| Crystal | Symmetry | System | Method | Remark | Transition level above valence band (+1/0) [eV] |
|---|---|---|---|---|---|
| K5CaTaP4 | Cc, No. 9 | Er_Ca | ML-HSE06 | further charges may be stable; 4f levels left out | 1.91 |
| Al4CO4 (aluminium tetraoxycarbide) | Cmc21, No. 36 | Ni_Al | ML-HSE06 | further charges may be stable | 0.30 |
| AgBi4F13 | I-4, No. 82 | Y_Ag | ML-r2SCAN with HSE06 band edges | further charges may be stable | 4.10 |
| Zr2Ni2AlSb | I-42d, No. 122 | Si_Al | ML-r2SCAN+rVV10 with HSE06 band edges | further charges may be stable | 0.71 |